Within ML-r²SCAN+rVV10, the (001) surface of SrZnSbP (space group P4/nmm) is found to have a workfunction of 4.54 eV.
Se<sub>0.32</sub>Ge<sub>0.3</sub>In<sub>0.25</sub>Zr<sub>0.13</sub> glass was studied in ML-r²SCAN+rVV10 (remark: a learned potential made the glass), where its energy of formation from the elements equals -0.38 eV/atom.
C<sub>16</sub>H<sub>13</sub>Cl<sub>2</sub>N<sub>3</sub>S (space group C2/c) was studied in ML-r²SCAN+rVV10, where its shear elastic modulus equals 4.9 GPa.
Within ML-r2SCAN meta-GGA, a neutral Pt vacancy in Ta2Pt (space group I4/mcm) (Pt-rich) is found to have a formation energy E<sub>f</sub> of 3.71 eV.
the KTaO<sub>3</sub>–Y<sub>0.5</sub>Bi<sub>0.5</sub>GaO<sub>3</sub> heterointerface (substrate: K<sub>0.5</sub>Na<sub>0.5</sub>Ta<sub>0.25</sub>Nb<sub>0.75</sub>O<sub>3</sub>(001)) was studied in an ML model of a dielectric-dependent hybrid + spin-orbit coupling (remark: this method failed a lab check), where its ΔE<sub>v</sub> (first layer relative to the second layer) equals -1.01 eV.
Within ML-HSE06 hybrid DFT, the (01-1) surface of TiVAs2PO12 (space group P-1) (from the bulk band edges) is found to have an IP of 10.15 eV.
a (103)-oriented YC surface (space group I4/mmm) was studied in ML-r2SCAN meta-GGA, where its E<sub>surf</sub> equals 1.16 J/m2.
Within ML-r²SCAN+U+rVV10, a (110)-oriented Rb<sub>2</sub>Ti<sub>5</sub>NbRh<sub>2</sub>O<sub>15</sub> surface (space group Imm2) is found to have an IP of 3.99 eV.
Within ML-r²SCAN with HSE06 band edges, Zn on Ag's site in AgZn2PTe4 (space group I-42m) (in the growth that favours it most) (remark: further charges may be stable) is found to have a defect formation energy E^f for a mid-gap Fermi level of 0.54 eV.
Within ML-r²SCAN+rVV10 with HSE06 band edges, Ti(0001) on an orthorhombic perovskite-structured CaSnO<sub>3</sub>(001) substrate is found to have an n-type SBH of 0.14 eV.
A Ti<sub>B</sub> center in BaB<sub>2</sub>Ge<sub>2</sub>O<sub>8</sub> (space group C2/c) was studied in ML-HSE06 hybrid DFT (remark: further charges may be stable), where its (0/−1) CTL above the VBM equals 5.41 eV.
Li on Mg's site in CuMg2InS4 (space group I-42m) was studied in ML-r²SCAN with HSE06 band edges (remark: further charges may be stable), where its (0/−1) CTL above the VBM equals 0.65 eV.
the ZnS<sub>0.125</sub>Te<sub>0.875</sub>–Zn<sub>0.75</sub>Mg<sub>0.25</sub>S<sub>0.125</sub>Te<sub>0.875</sub> heterointerface (substrate: ZnTe(001)) was studied in ML-HSE06 + spin-orbit coupling (remark: this method failed a lab check), where its ΔE<sub>c</sub> (second layer relative to the first layer) equals 0.04 eV.
Within ML-r2SCAN meta-GGA, amorphous SiO2/HfO2 with an oxide layer of 75% Ca and 25% Ce (remark: a learned potential made the glass; this method failed a lab check; the HfO2 is largely crystalline) is found to have a V<sub>t</sub> shift of -0.752 V.
Li2CuTl (space group F-43m) was studied in ML-r2SCAN meta-GGA, where its bulk elastic modulus equals 48.4 GPa.
Within ML-r²SCAN+rVV10, Sc8Ga2Sb5 (space group Cm) is found to have an α<sub>V</sub>/3 at room temperature of 11.4 ×10⁻⁶ K⁻¹.
Within ML-r²SCAN with HSE06 band edges, N on S's site in Cu2ZnGeS4 (space group I-4) (remark: further charges may be stable) is found to have a (0/−1) CTL above the VBM of 0.46 eV.
Within ML-r²SCAN+rVV10, Bi<sub>5</sub>P<sub>3</sub>Pt<sub>3</sub>Se<sub>5</sub> (space group Fmmm) is found to have a shear elastic modulus of 19.5 GPa.
Within ML-DFT (PBEsol), ErMg<sub>5</sub>SiSb<sub>2</sub>Pt (space group P-1) is found to have a heat of formation of -0.53 eV/atom.
Within ML-r²SCAN+U, the interchange of one Sc atom and one Ni atom in Sc<sub>2</sub>CuNi<sub>2</sub>F<sub>13</sub> (space group Cm) (charge: 0) is found to have a formation energy of a close antisite pair of 0.15 eV.
Within ML-r²SCAN+rVV10, RbCu<sub>2</sub>TaSe<sub>4</sub> (space group Ama2) is found to have a shear elastic modulus of 11.7 GPa.
Within ML-r2SCAN meta-GGA, W<sub>0.32</sub>Ta<sub>0.3</sub>N<sub>0.2</sub>Co<sub>0.18</sub> glass (remark: a learned potential made the glass) is found to have a mass density of 15.34 g cm⁻³.
Within ML-r²SCAN with HSE06 band edges, a BeAu/GaN(000-1) Schottky junction (remark: this method failed a lab check) is found to have an n-type SBH of 1.35 eV.
Within ML-HSE06 hybrid DFT, a (100)-oriented NaPuW<sub>2</sub>O<sub>8</sub> surface (space group I-4) (from the bulk band edges) is found to have an IP of 6.29 eV.
Within ML-r2SCAN meta-GGA, Cs<sub>3</sub>KAg<sub>4</sub>Pb<sub>4</sub>F<sub>24</sub> (space group P-1) is found to have an ε(0) of 8.7.
Within ML-r2SCAN meta-GGA, the interchange of one Au atom and one Zr atom in Zr2AuN (space group P63/mmc) (charge: 0) is found to have a formation energy of a close antisite pair of 3.50 eV.
ZrSi on amorphous HfO2 with 4.5 O/nm² between them was studied in ML-r2SCAN meta-GGA (remark: a learned potential made the glass; this method failed a lab check), where its effective gate work function φ<sub>m</sub>,eff equals 3.84 eV.
Within an ML model of a learned potential, Sc<sub>0.5</sub>Si<sub>0.5</sub>O<sub>1.75</sub> glass is found to have a mass density of 2.97 g cm⁻³.
A Pb<sub>i</sub> center in KNaPb<sub>2</sub>As<sub>2</sub> (space group P3m1) was studied in ML-DD-RSH-CAM (remark: further charges may be stable), where its (+1/0) CTL above the VBM equals 0.46 eV.
Within ML-r2SCAN meta-GGA, Ca<sub>3</sub>CdO<sub>4</sub> (space group Cmmm) is found to have an ε(0) of 14.7.
BaMg2FeH8 (space group P-3m1) was studied in ML-r2SCAN meta-GGA, where its ε(0) equals 12.2.
Within ML-r2SCAN meta-GGA, Li<sub>6</sub>La<sub>6</sub>In<sub>11</sub>Ni<sub>6</sub>Ir<sub>2</sub> (space group Cm) is found to have a plasma energy ħω_p of 2.64 eV.